Surrogate-model predictions

When hexagonal Ti(10-10) with a hexagonal Zr(10-11) overlayer is calculated with ML-estimated r2SCAN+rVV10, the work of separation per unit area is 3.92 J/m2.